Formula & Space group & Case & Method & Remark & Result \\
\hline
junction between La₀.₅Bi₀.₅GaO₃ and sodium niobate, (001) orientation, at the in-plane lattice constant of YInO₃ & - & - & an ML model of a dielectric-dependent hybrid + SOC & this method failed a lab check & band offset VBM(first layer) − VBM(second layer) 0.37 eV \\
amorphous SiO2/HfO2 with an oxide layer of 75% Rb and 25% In & - & - & ML-r²SCAN & a learned potential made the glass; this method failed a lab check; the HfO2 is largely crystalline & Vth shift -1.706 V \\
junction between In₀.₀₆₂₅Ga₀.₉₃₇₅Sb and In₀.₃₇₅Al₀.₆₂₅As₀.₆₈₇₅Sb₀.₃₁₂₅, (001) orientation, at the in-plane lattice constant of GaSb & - & - & ML-HSE06 + SOC & this method failed a lab check & band offset VBM(first layer) − VBM(second layer) 0.55 eV \\
orthorhombic Na₃V₃O₈ & Pmmn & - & ML-r²SCAN & - & shear modulus μ 36.1 GPa \\
non-crystalline As₂₇Sb₃₄Se₃₉ & - & - & ML-r2SCAN+rVV10 & a learned potential made the glass & elastic modulus (E) 22.1 GPa \\
barium carbonate (101) on top of silicon(100) & - & - & ML-r2SCAN+rVV10 with HSE06 band edges & - & band offset VBM(film) − VBM(substrate) -3.63 eV \\
Immm Rb2PtS2(001) on Fm-3m HfO2(111) & - & - & ML-r2SCAN+rVV10 & this method failed a lab check & interface separation energy 0.29 J m⁻² \\
hexagonal Hf₃Zr₂Ga₃ & P6₃/mcm & (101̄2) surface plane & ML-r²SCAN & - & Ead of N using r²SCAN -3.18 eV \\
Hf₀.₉Zr₀.₁O₂ gate dielectric on gallium arsenide & - & - & ML-r2SCAN with hybrid band edges & a learned potential made the glass; this method failed a lab check & conduction band offset (CBO, the insulator relative to the semiconductor) 2.02 eV \\
monoclinic Gd₃ONSe₂ & C2/m & (201̄) surface plane, from the bulk band edges & ML-r²SCAN & - & ionization potential (IP) 5.27 eV \\
orthorhombic Sc₆Ni₂Au & Immm & (011) surface plane & ML-r²SCAN & - & surface energy 1.42 J m⁻² \\
Ag(111) on Zr-ended Zr2SnC(0001) (211 MAX structure) & - & - & ML-r2SCAN+rVV10 & this method failed a lab check & work of interfacial separation per unit area 3.17 J m⁻² \\
amorphous Pr0.6Al0.4O1.5 on 4H-SiC & - & - & ML-r2SCAN with hybrid band edges & a learned potential made the glass; this method failed a lab check; 4f levels left out & conduction band offset (CBO, the insulator relative to the semiconductor) 0.58 eV \\
orthorhombic BaSrLu₄Te₄S₄ & Fmm2 & temperature: 300 & ML-r2SCAN+rVV10 & - & isotropic average of the lattice thermal conductivity tensor at room temperature without isotopic disorder (phonon Boltzmann equation, r2SCAN meta-GGA) 1.96 W/m-K \\
hafnium oxide with a BiSc overlayer & - & - & ML-r²SCAN & a learned potential made the glass; this method failed a lab check & effective work function 3.40 eV \\
monoclinic MgCdAs₄ & P2₁/c & Ge_As & ML-HSE & further charges may be stable & acceptor level (-1/0) above Ev 0.22 eV \\